Properties predicted by machine learning:

formula; symmetry; functional; formation energy with spin-orbit coupling [eV/atom]
Sr4NiSbO8; #65; ML-r2SCAN+U; -2.5